Output of a DFT surrogate for possibly hypothetical materials (not first-principles results):

Ti₄SiSnC₂ [#187] was studied in ML-DFT-r2SCAN, where its resistivity–mean free path product along the best axis equals 12 ×10⁻¹⁶ Ω m². Within ML-DFT-r2SCAN, CuPd₃Sc₂ [#164] is found to have a resistivity–mean free path product along the best axis of 11 ×10⁻¹⁶ Ω m². Within ML-DFT-r2SCAN, Sc3Ag3Zn [C2/m] is found to have a resistivity–mean free path product along the best axis of 14 ×10⁻¹⁶ Ω m². Within ML-DFT-r2SCAN, Au₂₄Nb₃₅Ti₅ [#8] is found to have a resistivity–mean free path product along the best axis of 16 ×10⁻¹⁶ Ω m². Within ML-DFT-r2SCAN, Au₉Sr₂Ba [#166] is found to have a resistivity–mean free path product along the best axis of 18 ×10⁻¹⁶ Ω m². RhZn₅NbMnCa₃Ba [#119] was studied in ML-DFT-r2SCAN, where its resistivity–mean free path product along the best axis equals 23 ×10⁻¹⁶ Ω m². alpha-Ir₂CeSi₂ was studied in ML-DFT-r2SCAN, where its resistivity–mean free path product along the best axis equals 17 ×10⁻¹⁶ Ω m². La2Rh2CuGe3 [Amm2] was studied in ML-DFT-r2SCAN, where its resistivity–mean free path product along the best axis equals 16 ×10⁻¹⁶ Ω m². Rh₂W₆Cr [#12] was studied in ML-DFT-r2SCAN, where its resistivity–mean free path product along the best axis equals 11 ×10⁻¹⁶ Ω m². FeTiAs₂ [#164] was studied in ML-DFT-r2SCAN, where its resistivity–mean free path product along the best axis equals 19 ×10⁻¹⁶ Ω m². PdCuMg₂ [#58] was studied in ML-DFT-r2SCAN, where its resistivity–mean free path product along the best axis equals 8 ×10⁻¹⁶ Ω m². Ag₉FeNi [#194] was studied in ML-DFT-r2SCAN, where its resistivity–mean free path product along the best axis equals 13 ×10⁻¹⁶ Ω m². Within ML-DFT-r2SCAN, Zn₂Li₃ [#166] is found to have a resistivity–mean free path product along the best axis of 10 ×10⁻¹⁶ Ω m². LaRh₅GeGa₂ [#123] was studied in ML-DFT-r2SCAN, where its resistivity–mean free path product along the best axis equals 17 ×10⁻¹⁶ Ω m². Ir₂MnY₆ [#189] was studied in ML-DFT-r2SCAN, where its resistivity–mean free path product along the best axis equals 26 ×10⁻¹⁶ Ω m². AlFeCuSe₄ [#91] was studied in ML-DFT-r2SCAN, where its resistivity–mean free path product along the best axis equals 128 ×10⁻¹⁶ Ω m². ScPtSi2 [Pnma] was studied in ML-DFT-r2SCAN, where its resistivity–mean free path product along the best axis equals 14 ×10⁻¹⁶ Ω m². LaAuSn2 [Cmcm] was studied in ML-DFT-r2SCAN, where its resistivity–mean free path product along the best axis equals 25 ×10⁻¹⁶ Ω m². Within ML-DFT-r2SCAN, Ta₆Cu₅Cr [#65] is found to have a resistivity–mean free path product along the best axis of 10 ×10⁻¹⁶ Ω m². Within ML-DFT-r2SCAN, CaBaMgTi [P4mm] is found to have a resistivity–mean free path product along the best axis of 28 ×10⁻¹⁶ Ω m². Within ML-DFT-r2SCAN, NiAgAs2 [P-3m1] is found to have a resistivity–mean free path product along the best axis of 12 ×10⁻¹⁶ Ω m². RhMoTi₃ [#107] was studied in ML-DFT-r2SCAN, where its resistivity–mean free path product along the best axis equals 10 ×10⁻¹⁶ Ω m². Within ML-DFT-r2SCAN, Ag₅Mg₅Sr₂ [#47] is found to have a resistivity–mean free path product along the best axis of 10 ×10⁻¹⁶ Ω m². MoMnLaP₂ [#42] was studied in ML-DFT-r2SCAN, where its resistivity–mean free path product along the best axis equals 23 ×10⁻¹⁶ Ω m². Within ML-DFT-r2SCAN, ditungsten nitride [#166] is found to have a resistivity–mean free path product along the best axis of 9 ×10⁻¹⁶ Ω m². Within ML-DFT-r2SCAN, NiV₄GeC₂ [#187] is found to have a resistivity–mean free path product along the best axis of 13 ×10⁻¹⁶ Ω m². Within ML-DFT-r2SCAN, Ir2AgGa2 [P4/mbm] is found to have a resistivity–mean free path product along the best axis of 12 ×10⁻¹⁶ Ω m². ZnAg₅Rh₆ [#71] was studied in ML-DFT-r2SCAN, where its resistivity–mean free path product along the best axis equals 9 ×10⁻¹⁶ Ω m². Within ML-DFT-r2SCAN, Nb2Ru3Mg [Cmmm] is found to have a resistivity–mean free path product along the best axis of 26 ×10⁻¹⁶ Ω m². Pt₇IrBiGa₃Nb [#1] was studied in ML-DFT-r2SCAN, where its resistivity–mean free path product along the best axis equals 18 ×10⁻¹⁶ Ω m². Within ML-DFT-r2SCAN, RhSc₂Si₃ [#194] is found to have a resistivity–mean free path product along the best axis of 24 ×10⁻¹⁶ Ω m². Within ML-DFT-r2SCAN, BiNi₂Co₆Ta₃Mg₁₁ [#6] is found to have a resistivity–mean free path product along the best axis of 34 ×10⁻¹⁶ Ω m².